Estimates for ideal, clean interfaces

compound; functional; remark; work of separation [J/m^2]
Fm-3m NaH (100) with a P4_32_12 Y2Ge2O7 (001) overlayer; surrogate r2SCAN+rVV10; -; 0.9
Fm-3m Pd(100) on Cmmm BiTi8O7(010); surrogate r2SCAN+rVV10; -; 3.4
P-3m1 MgCl2 (0001) with a Ccce AuSn4 (001) overlayer; surrogate r2SCAN+rVV10; this method failed a lab check: work of separation; 0.2
Fm-3m Co2MnGa (100) with a Fm-3m Th (100) overlayer; surrogate r2SCAN+rVV10; -; 3.8
Fm-3m LiI (100) with a R-3m KPrO2 (10-14) overlayer; surrogate r2SCAN+rVV10; -; 0.5
Fm-3m KCl (100) with an Im-3m Mo (100) overlayer; surrogate r2SCAN+rVV10; this method failed a lab check: work of separation; 0.5
P4_2/mnm IrO2 (101) with a P6_3/mmc V2AlC (10-10) overlayer; surrogate r2SCAN+rVV10; -; 3.3
Fm-3m Pt(110) on Cmcm TaB(111); surrogate r2SCAN+rVV10; -; 5
P-3c1 Mg4Nb2O9 (0001) with a R-3m B (10-11) overlayer; surrogate r2SCAN+rVV10; -; 2.5
P-6m2 TaN(10-10) on I-42d CuAlSe2(103); surrogate r2SCAN+rVV10; this method failed a lab check: work of separation; 0.6
Pm-3n Cr3Si(110) on Fm-3m BaF2(110); surrogate r2SCAN+rVV10; this method failed a lab check: work of separation; 1.2
P4/mmm MnPd (110) with a P6_3/mmc NiSb (10-11) overlayer; surrogate r2SCAN+rVV10; -; 2.8
I4/mcm Co2B(110) on Pbcn W2C(101); surrogate r2SCAN+rVV10; -; 5.1
Fm-3m Ni (111) with a P2_1/c Co2Al9 (101) overlayer; surrogate r2SCAN+rVV10; -; 3.9
P63/mmc Mg(10-10) on I4/mmm TiH2(101); surrogate r2SCAN+rVV10; -; 1.7
Cmcm TiSi2 (001) with a Cmcm YGe (001) overlayer; surrogate r2SCAN+rVV10; -; 1.9
I4/mcm Nb5Si3 (100) with a Fm-3m Cu (100) overlayer; surrogate r2SCAN+rVV10; -; 3.6
I4mm Pb2ZrTiO6 (110) [perovskite (100)] with a R-3m PdCoO2 (0001) overlayer; surrogate r2SCAN+rVV10; this method failed a lab check: work of separation; 2.2
P4_2/mnm RuO2 (110) with a P4/mmm FePt (001) overlayer; surrogate r2SCAN+rVV10; -; 3.3
P63/mmc PtSb(10-11) on Pm-3m TiRu(100); surrogate r2SCAN+rVV10; -; 4.1
Sr (111)/Ta-terminated tungsten carbide-structured TaN (10−12) interface; surrogate r2SCAN+rVV10; this method has passed no lab check, and failed one on pairs that react; 1.8
Fm-3m Au (111) with a P6_3/mmc Zr3Al3C5 (0001) overlayer; surrogate r2SCAN+rVV10; -; 2.9
R-3 CaMgC2O6(10-11) on P3121 GeO2(10-10); surrogate r2SCAN+rVV10; -; 1.5
I4/mcm Cr5B3 (001) with a P4/mmm CoPt (001) overlayer; surrogate r2SCAN+rVV10; -; 6.1
P4_2/mnm MgF2 (110) with a Cmcm TiSi2 (001) overlayer; surrogate r2SCAN+rVV10; this method failed a lab check: work of separation; 0.5
Pm-3m AuZn(100) on Fm-3m PbS(111); surrogate r2SCAN+rVV10; this method failed a lab check: work of separation; 0.9
Pm-3m SrTl (111) with a P6_3/mmc Tb (0001) overlayer; surrogate r2SCAN+rVV10; -; 2
I-42d CuGaSe2(110) on F-43m BeTe(110); surrogate r2SCAN+rVV10; -; 1.2
Pnma Sr2Si (010) with a Cmce KO (111) overlayer; surrogate r2SCAN+rVV10; -; 0.6
I4/mmm NbPd3 (112) with a P6_3/mmc Ti2AlN (0001) overlayer; surrogate r2SCAN+rVV10; -; 4.6
I4/mcm W2B (001) with a Pm-3m Ni3Ge (100) overlayer; surrogate r2SCAN+rVV10; -; 6.7
Pm-3m Ba3SnO (100) with a P6_3/mmc Ti (10-11) overlayer; surrogate r2SCAN+rVV10; -; 2